Surrogate-model predictions

3C-SiC, Be on Si's site next to interstitial O
functional: estimated HSE06
binding energy evaluated at the valence band's top: 1.99 eV

silicon, Bi on Si's site next to interstitial Cr
functional: surrogate HSE06
binding energy with pair and constituents neutral: 0.26 eV

wurtzite GaN (P63mc), complex of substitutional Be on the Ga site and the N_i defect at nearest-neighbour separation
functional: estimated HSE06
remark: shallow levels aren't counted
transition level for +2/+1 relative to the VBM: 0.87 eV

ZnTe, +2 state of mobile interstitial Fe, zinc-blende
functional: surrogate r2SCAN
migration enthalpy: 0.64 eV

bixbyite In2O3, C on O's site next to interstitial Cl
functional: ML-estimated HSE06
fixed-charge binding energy for C_O(+4) + Cl_i(+1) → C_O–Cl_i(+5): -0.91 eV

HfZrO4 (Pc), first-neighbour pair formed by a single Si atom replacing Hf and a single O interstitial, an ordered alloy
functional: surrogate HSE06
pair binding energy at total charge -3: 0.31 eV

rutile SnO2, Hf_Sn-C_i complex
functional: ML-estimated HSE06
remark: shallow levels aren't counted
+2/0 level, VBM-referenced: 2.54 eV

bulk 2H-WS2, Ca on W's site next to interstitial N
functional: ML-estimated HSE06
binding energy (positive if they attract) (between neutral defects): 1.69 eV

polar orthorhombic HfO2, complex of Ti at a Hf site and a Ni_i interstitial
functional: ML-predicted HSE06
energy lowering upon pairing, Ti_Hf(0) + Ni_i(+2) → Ti_Hf–Ni_i(+2): 0.53 eV

α-quartz SiO2, complex of a single Si atom replacing O and Na at an interstitial site at nearest-neighbour separation
functional: estimated HSE06
energy released by the reaction Si_O(+2) + Na_i(+1) → Si_O–Na_i(+3): -1.25 eV

zircon, ZrSiO4, substitutional Ge on the Si sublattice next to an extra, interstitial Cu atom
functional: surrogate HSE06
energy gain upon Ge_Si(0) + Cu_i(-1) → Ge_Si–Cu_i(-1): 1.09 eV

fluorite CeO2, vacant Ce site in the first coordination shell of Sb occupying one Ce site
functional: surrogate HSE06
remark: shallow levels aren't counted
+1/0 level relative to the VBM: 1.19 eV